Values estimated by a neural network for real and hypothetical materials (not simulated directly).

We ran ML-r2SCAN meta-GGA on orthorhombic CaAgZn2Mn (space group No. 44) and found that its longitudinal wave velocity is 3.99 km/s.
When rhombohedral GeSb2O6 (space group No. 160) is calculated with ML-r2SCAN meta-GGA, the E(VB) − E(VB−1) is 0.740 eV.
We ran ML-r2SCAN meta-GGA on monoclinic ScAu8Zn2 (space group No. 12) and found that its plasmonic quality factor −ε1/ε2 at 633 nm is 0.48.
We ran ML-r²SCAN+rVV10 on rhombohedral K3VCrSbSe5S3 (space group No. 161) and found that its estimated slope of Eg versus the natural logarithm of volume is 0.82 eV.
We ran ML-r2SCAN meta-GGA on monoclinic MnPd2Au6 (space group No. 12) and found that its lowest bare plasma energy over all polarisations is 5.01 eV.
When monoclinic Ca3Au2P4 (space group No. 12) is calculated with ML-r2SCAN meta-GGA, the Im ε_inter at ħω = 3 eV is 11.2.
We ran ML-r2SCAN meta-GGA on monoclinic YbFe3NiSb12 (space group No. 14) and found that its average volume per atom is 22.9 Å³/atom.
We ran ML-r²SCAN+rVV10 on the (221) surface of SrCa3Se4 (space group Cmmm) (from the bulk band edges) and found that its CBM depth below vacuum is 2.38 eV.